Ca2Sn (space group Fm-3m), (100) surface plane
functional: ML-r2SCAN+rVV10
IP: 2.99 eV